These notes report only estimates from a machine-learned model of what the named methods would give, not calculations or measurements. Some random noise has been added.

With exchange and correlation described by estimated r2SCAN+rVV10, the relaxed work of adhesion for the Be(0001)-on-Mo-ended rhombohedral MoB2-type MoB2(0001) interface carrying C at a dose of 1.1e15 cm^-2 (remark: this method has passed no lab check, and failed one on pairs that react) is 4.32 J/m².
The interfacial work of separation (both surfaces relaxed, impurity retained by the one that binds it more strongly) that estimated r2SCAN assigns to Al(001) in contact with corundum-type Al2O3(0001) across an interface containing N at 8.2 atoms per nm² (remark: not checked against measurements) is about 1.7 J/m2.
Note on CuPd(110) on tetragonal zirconia-type HfO2(101) with 5.6e14 atoms/cm² of C trapped beneath the film (remark: this method failed a lab check: a work of adhesion's change between two substrates): relaxed work of adhesion with estimated r2SCAN+rVV10 is 1.00 J/m².
Evaluating the relaxed work of separation (impurity left on the energetically preferred surface) for TiN(001) deposited over 0.55 ML of Ti on C49-type TiSi2(001) (remark: this method has passed no lab check, and failed one on pairs that react) with estimated r2SCAN+rVV10 gives 3.7 J/m2.
Note on Nb(110) on orthorhombic perovskite-type LaScO3(010) with 6.1 F atoms per square nanometre between them (remark: not checked against measurements): relaxed film-substrate work of separation with estimated r2SCAN is about 1.91 J/m².
When Cu(001) on NbC(110) (rock salt structure) with 2.6 atoms/nm² of Si where the two meet (remark: this method has passed no lab check, and failed one on pairs that react) is treated with estimated r2SCAN+rVV10, the separation energy per unit area (after relaxation, impurity kept on the side that minimizes the energy) is 2.92 J/m2.
The estimated r2SCAN+rVV10 functional places the work of separation (relaxed separated slabs minus the joined interface, per unit area, with the impurity on its preferred side) for an overlayer of Cu(111) on ε-TaN-type TaN(11-20) with Mn at 2/3 monolayer coverage at the buried interface (remark: this method has passed no lab check, and failed one on pairs that react) at 3.4 J/m².
Entry for an overlayer of Co(0001) on MgGa2O4(001) (spinel structure) with N at a dose of 1.0e15 cm^-2 at the buried interface (remark: not checked against measurements): estimated r2SCAN impurity-modified work of separation = 0.3 J/m2.
Next is TiSi-ended Ti5Si3(10-11) (Mn5Si3 structure) coated with Cr(110), with an amount of Cl equivalent to 0.80 ML at the boundary (remark: this method has passed no lab check, and failed one on pairs that react), where estimated r2SCAN+rVV10 puts the relaxed work of separation (impurity left on the energetically preferred surface) at about 1.79 J/m².
Result for the Ag(001)/ζ-Fe2N-type V2C(110) boundary decorated with 1.1e15 atoms/cm² of C (remark: not checked against measurements), estimated r2SCAN level, relaxed film-substrate work of separation: 0.59 J/m².
Question: For the Pt(111)/CaF2(111) (fluorite structure) junction incorporating N impurities at 1.2e15 cm⁻² (remark: not checked against measurements), what is the relaxed work of separation in estimated r2SCAN? Answer: about 0.1 J/m².
According to estimated r2SCAN+rVV10, the impurity-modified work of separation for the Rh(111)/rock salt-type TiN(001) interface after the addition of Cr impurities at 5.6e14 cm⁻² (remark: this method has passed no lab check, and failed one on pairs that react) equals 4.12 J/m².
For a layer of Rh(001) on a substrate of HfO2(101) (tetragonal zirconia structure) with N at an areal density of 3.0 nm^-2 sandwiched between them (remark: this method failed a lab check: a work of adhesion's change between two substrates), the relaxed work of separation (cost per unit area of detaching the film, with the impurity on the more favourable face) expected from estimated r2SCAN+rVV10 is about 1.34 J/m².
Turning to Ni2B(101) (CuAl2 structure) covered first with 3.1 N atoms per square nanometre and then with CuZn(110) (remark: not checked against measurements), the estimated r2SCAN interfacial work of separation (both surfaces relaxed, impurity retained by the one that binds it more strongly) amounts to 2.4 J/m2.
For the work of separation (relaxed separated slabs minus the joined interface, per unit area, with the impurity on its preferred side) of In(101) deposited over Zr at a coverage of 1.29 ML on B-ended aluminium diboride-type VB2(0001) (remark: not checked against measurements), estimated r2SCAN yields 2.4 J/m².
The relaxed interfacial work of separation obtained with estimated r2SCAN+rVV10 for the Ca(001)/Hf-ended aluminium diboride-type HfB2(0001) interface with O at 13.9 atoms per nm² (remark: this method has passed no lab check, and failed one on pairs that react) is 2.2 J/m².
